Estimates, from a fitted model

Na1.8Ce5.4Sm0.6Se6 features an ML-estimated electrical resistivity of 219 μΩ cm.